Learned estimates of DFT results for materials that may not exist (not simulated directly).

Im-3m Ta(110) on Pnma GdScO3(100); ML-r2SCAN+rVV10 with HSE06 band edges (remark: this method failed a lab check; 4f levels left out); electron injection barrier 1.84 eV